crystal & space group & functional & result \\
\hline
Sc3Mn5Ga3Ag & P-31m & ML-DFT-r2SCAN & shear modulus 52 GPa \\
Na$_{3}$Bi$_{3}$SeS$_{8}$ & R-3m & ML-DFT-r2SCAN & formation energy -0.61 eV per atom \\